Values estimated by a neural network for known or invented materials

Crystal & Method & Remark & Static relative permittivity \\
\hline
amorphous Mo$_{72}$As$_{19}$C$_9$ alloy (at.%, mass density 2.234 g cm⁻³) & ML-r2SCAN meta-GGA & a learned potential made the glass & 17.3 \\
a-TiO$_2$–ZrO$_2$–Nb$_2$O$_5$ (52.2 mol% TiO$_2$, 36.7 mol% ZrO$_2$, 11.1 mol% Nb$_2$O$_5$) & ML-r2SCAN meta-GGA & a learned potential made the glass & 26.7 \\
a-ZrO$_2$–SiO$_2$–Ta$_2$O$_5$ (89.7 mol% ZrO$_2$, 7.2 mol% SiO$_2$, 3.1 mol% Ta$_2$O$_5$) & ML-r2SCAN meta-GGA & a learned potential made the glass & 22.2 \\
a-Ge$_{34}$As$_{36}$Te$_{30}$ (at.%) & ML-r2SCAN meta-GGA & a learned potential made the glass & 23.4 \\
a-HfO$_2$–Ta$_2$O$_5$ (93 mol% HfO$_2$, 7 mol% Ta$_2$O$_5$) & ML-r2SCAN meta-GGA & a learned potential made the glass & 19.4 \\
amorphous Al75Hf25 oxynitride with 20% N & ML-r2SCAN meta-GGA & a learned potential made the glass & 12.0 \\
amorphous Al68La32 oxynitride with 32% N & ML-r2SCAN meta-GGA & a learned potential made the glass & 15.6 \\
amorphous In45Al32Sn23 oxide & ML-r2SCAN meta-GGA & a learned potential made the glass & 13.5 \\
a-Si$_{0.52}$B$_{0.24}$Y$_{0.24}$O$_{1.39}$N$_{0.25}$ & ML-r2SCAN meta-GGA & a learned potential made the glass & 7.7 \\
a-Si$_{51}$C$_{26}$N$_{23}$ (mass density 2.555 g cm⁻³) & ML-r2SCAN meta-GGA & a learned potential made the glass & 11.4 \\
amorphous Ga61Sn33Co6 oxide & ML-r2SCAN meta-GGA & a learned potential made the glass & 12.9 \\
a-Al$_2$O$_3$–SrO–Ga$_2$O$_3$–TiO$_2$ (32.8 mol% Al$_2$O$_3$, 41.8 mol% SrO, 16.4 mol% Ga$_2$O$_3$, 9 mol% TiO$_2$) & ML-r2SCAN meta-GGA & a learned potential made the glass & 10.4 \\
a-Nb$_2$O$_5$–MgO–ZnO–GeO$_2$ (21.2 mol% Nb$_2$O$_5$, 38.8 mol% MgO, 32.7 mol% ZnO, 7.3 mol% GeO$_2$) & ML-r2SCAN meta-GGA & a learned potential made the glass & 16.4 \\
a-Si$_{0.96}$Zr$_{0.04}$O$_{0.8}$N$_{0.8}$ & ML-r2SCAN meta-GGA & a learned potential made the glass & 6.67 \\
amorphous Zn15Se85 & ML-r2SCAN meta-GGA & a learned potential made the glass & 10.1 \\
a-Si$_{0.69}$B$_{0.31}$O$_{0.34}$N$_{1.01}$ & ML-r2SCAN meta-GGA & a learned potential made the glass & 6.74 \\